Neural-network predictions for real and hypothetical materials

1. Fm-3m LiBr(110) on Pmmn CrSBr(001): ML-r2SCAN+rVV10 with HSE06 band edges VBO (LiBr − CrSBr) -0.10 eV
2. Ba2Er2O5 in C2/m, carriers: electrons: ML-HSE06 with spin-orbit coupling where it matters, over all directions electron band mass 0.67 m_e
3. In0.125Al0.875N/In0.1875Al0.8125N on GaN(0001): ML-HSE06 + SOC (remark: this method failed a lab check) CBO (In0.1875Al0.8125N − In0.125Al0.875N) -0.33 eV
4. ZrV2O7 in R-3, zirconium vacancy (Vac_Zr): ML-HSE (remark: further charges may be stable) acceptor level (-/0) above E_v 1.75 eV
5. Sr2Nb2O7 in C2/m: ML-r²SCAN high-frequency dielectric constant 3.20
6. HgCd3Te4(001) surface in I-42m, from the bulk band edges: ML-r2SCAN+rVV10 E_vac − E_VBM 5.22 eV
7. B-Al-O-N glass (cation ratio B:Al = 55:45, N/(N+O) = 0.14): ML-r2SCAN+rVV10 (remark: a learned potential made the glass) mass density (ρ) 2.50 g cm⁻³
8. BaGa2Ni2WO9 in P-1: ML-r²SCAN (remark: without LO-TO splitting) highest Γ-point phonon frequency 848 1/cm
9. Ta4ZnGeNi2 in P-6m2: ML-r²SCAN plasma energy 2.86 eV
10. MoSi2N4 monolayer in contact with Ru (11-20): ML-r2SCAN+rVV10 rigid work of separation 0.86 J m-2
11. RbCoO2(110) surface in Fd-3m: ML-r²SCAN surface energy 0.59 J m-2
12. BN (111)A (F-43m)/B (10-11) (R-3m), fit 4: ML-r2SCAN+rVV10 (remark: this method failed a lab check) work of separation 4.77 J m-2